Machine-learning estimates for real and hypothetical materials

| crystal | symmetry | case | theory | remark | result |
|---|---|---|---|---|---|
| RhNb | Pm-3m | (110)-oriented surface | ML-r²SCAN | - | workfunction 4.3 eV |
| BaSn3Ge3P8 | I-42d | P_{i} center | ML-r2SCAN with HSE06 band edges | further charges may be stable | acceptor ionization energy (0/−) 0.8 eV |
| MnZn2RuO8 | P21/m | (001) surface | ML-r²SCAN | - | γ_surf 0.6 J m⁻² |
| LiCa2CuN2 | P42/mnm | - | ML-G0W0 with spin-orbit coupling | - | predicted energy gap 1.7 eV |
| NpHICl | R3m | - | ML-r2SCAN+rVV10 | - | conduction-band effective mass 14 m₀ |
| La2As2Al3 | C2/m | - | ML-r²SCAN | - | Drude plasma frequency 3.2 eV |
| Li2Pr5Bi5Te16 | C2/m | - | ML-r2SCAN+rVV10 | - | formation energy per atom -1.0 eV atom⁻¹ |
| melt-quenched amorphous Sb21S43Te36 | - | - | ML-r2SCAN+rVV10 | a learned potential made the glass | formation energy per atom (E_form) 0.0 eV atom⁻¹ |